According to ML-DFT-r2SCAN, monoclinic Zr$_{2}$CuSc$_{3}$ intermetallic (Pm) has a real permittivity ε′ at 633 nm of -2.6.
According to ML-DFT-r2SCAN, cubic ThZrRu$_{2}$ intermetallic (Fm$\bar{3}$m) has a real permittivity ε′ at 633 nm of 3.4.
According to ML-DFT-r2SCAN, orthorhombic HfRhGa$_{2}$ intermetallic (Pmc2$_{1}$) has a real permittivity ε′ at 633 nm of 3.5.
According to ML-DFT-r2SCAN, orthorhombic La$_{5}$RhSn$_{2}$ intermetallic (Pbam) has a real permittivity ε′ at 633 nm of 1.6.
At the ML-DFT-r2SCAN level, hexagonal Mg$_{3}$Zn$_{2}$Ga intermetallic (P6$_{3}$mc) shows a real permittivity ε′ at 633 nm of -28.5.
At the ML-DFT-r2SCAN level, Sc2TiGa2Ir7 (P1) shows a real permittivity ε′ at 633 nm of 6.9.
According to ML-DFT-r2SCAN, Hf2Zr5Sc3Co4Ni2 (Fmm2) has a real permittivity ε′ at 633 nm of -0.8.
According to ML-DFT-r2SCAN, cubic Co$_{2}$ZrGa intermetallic (Fm$\bar{3}$m) has a real permittivity ε′ at 633 nm of 13.2.
According to ML-DFT-r2SCAN, hexagonal La$_{2}$FeAl$_{3}$ intermetallic (P6$_{3}$/mmc) has a real permittivity ε′ at 633 nm of 0.1.
According to ML-DFT-r2SCAN, monoclinic Pt$_{6}$Cu$_{5}$Al intermetallic (P2/c) has a real permittivity ε′ at 633 nm of -7.7.
According to ML-DFT-r2SCAN, tetragonal Sr$_{3}$Nb$_{2}$O$_{7}$ (strontium niobium oxide) (I4/mmm) has a real permittivity ε′ at 633 nm of -0.5.
At the ML-DFT-r2SCAN level, orthorhombic CuLa$_{3}$PdSrZn$_{9}$ (Pmma) shows a real permittivity ε′ at 633 nm of -8.5.
According to ML-DFT-r2SCAN, tetragonal Sr$_{2}$CaIr intermetallic (P4mm) has a real permittivity ε′ at 633 nm of -4.4.
According to ML-DFT-r2SCAN, orthorhombic MnAl$_{39}$Fe$_{28}$Co$_{9}$ intermetallic (Pmm2) has a real permittivity ε′ at 633 nm of 2.1.
At the ML-r²SCAN+rVV10 level, tetragonal LaSnO (lanthanum tin oxide) (P4/nmm) shows a real permittivity ε′ at 633 nm of 1.9.
At the ML-DFT-r2SCAN level, Cu3SiTe4 (I-42m) shows a real permittivity ε′ at 633 nm of 7.5.
At the ML-r²SCAN+rVV10 level, trigonal NNb$_{2}$RuSe (P3m1) shows a real permittivity ε′ at 633 nm of 3.8.
According to ML-DFT-r2SCAN, monoclinic As$_{8}$Ba$_{4}$Fe$_{3}$Ga$_{3}$Rh$_{2}$ (Cm) has a real permittivity ε′ at 633 nm of 6.5.
At the ML-DFT-r2SCAN level, hexagonal Li$_{2}$CuP (lithium copper phosphide) (P6$_{3}$/mmc) shows a real permittivity ε′ at 633 nm of 12.3.
According to ML-DFT-r2SCAN, hexagonal Zr$_{2}$NiP$_{2}$ (zirconium nickel phosphide) (P6$_{3}$/mmc) has a real permittivity ε′ at 633 nm of 2.9.
According to ML-r²SCAN+rVV10, orthorhombic Mg$_{4}$SnBi$_{2}$ intermetallic (Pmm2) has a real permittivity ε′ at 633 nm of 15.8.
According to ML-DFT-r2SCAN, tetragonal NaCaMn$_{4}$Si$_{4}$ (sodium calcium manganese silicide) (I4/mmm) has a real permittivity ε′ at 633 nm of 6.5.
According to ML-DFT-r2SCAN, rhombohedral Hf$_{4}$TiCuB$_{12}$ (hafnium titanium copper boride) (R3) has a real permittivity ε′ at 633 nm of 3.6.
According to ML-DFT-r2SCAN, orthorhombic BFe$_{6}$Ge$_{2}$ (Pnma) has a real permittivity ε′ at 633 nm of -2.2.